Estimates from a network trained on simulations

ML-HSE06 + SOC run on Al0.875Ga0.125As0.0625Sb0.9375/CdxMg1−xSe (x = 0.3125) interface on a (001) ZnTe substrate (remark: this method failed a lab check) finished: hole barrier from the first layer into the second = 1.81 eV
ML-r2SCAN+rVV10 run on bismuth-antimony-tellurium-selenium glass (13 at.% Bi, 70 at.% Sb, 4 at.% Te and 13 at.% Se) (remark: a learned potential made the glass) finished: Young's modulus = 29.9 GPa
ML-r2SCAN meta-GGA run on Li2ThP2 [P-3m1, #164] finished: estimated band gap = 1.46 eV
ML-r2SCAN meta-GGA run on ZrB12 on a Si(100) substrate finished: interface energy = 1.43 J/m²
an ML model of the study of adsorption in HSE06 (starting from r2SCAN's structures) run on PdB3 [P4/mmm], (112) surface finished: adsorption energy of N by HSE06 = -0.75 eV
ML-r2SCAN+rVV10 run on carbon [P6_3/mmc, #194], dilute Ti impurity finished: heat of solution from its element = 4.46 eV
ML-r2SCAN meta-GGA run on Mn4InGaC2 [P321, #150] finished: estimated band gap = 0.00 eV
ML-r2SCAN+rVV10 with HSE06 band edges run on Fd-3m Ca2Ta2O7(100) on P3121 GeO2(10-10) finished: valence offset (film less substrate) = 2.90 eV